Surrogate-model predictions

estimated r2SCAN+rVV10 run on cubic LaNi₂(100) deposited on cubic Bi₂Ir₂O₇(111) finished: work of separation W_sep = 3.44 J/m2
estimated r2SCAN+rVV10 run on tetragonal Mo₅Si₃(100) deposited on hexagonal NbAu₂(101̄0) finished: work of separation W_sep = 4.45 J/m2